# Estimates from a network trained on simulations for real and hypothetical materials (not calculations)

[ML-r²SCAN] SrBiO2Cl in Cmcm, (112) surface: surface energy γ = 0.50 J/m²